Machine-learning estimates for possibly hypothetical materials (not calculations)

compound; symmetry; functional; second-order elastic constant C11 [GPa]
Cu₄Ni₂Zr₃; P-62m; ML-DFT (r2SCAN); 211
ZnHf₂Si₃; R-3m; ML-DFT (r2SCAN); 250